# Values estimated by a neural network (not calculations)

ML-r2SCAN+rVV10 run on HgBiAs [R3] finished: plasma energy ħω_p = 3.08 eV
ML-r2SCAN run on Sc5CoCu2 [Pbam] finished: plasma energy ħω_p = 2.04 eV
ML-r2SCAN run on La2Ti9Cu3HgC5 [P-31m] finished: plasma energy ħω_p = 2.37 eV
ML-r2SCAN run on TaPdPt4 [C2/m] finished: plasma energy ħω_p = 4.44 eV
ML-r2SCAN run on Y2Hg9Ge4F24 [P1] finished: plasma energy ħω_p = 2.85 eV
ML-r2SCAN run on Ge2Al3 [P6222] finished: plasma energy ħω_p = 5.63 eV
ML-r2SCAN run on Ag6TlSe [Cmcm] finished: plasma energy ħω_p (r2SCAN) = 4.28 eV
ML-r2SCAN+rVV10 run on K2Sc6Te9 [P-3m1] finished: plasma energy ħω_p = 2.03 eV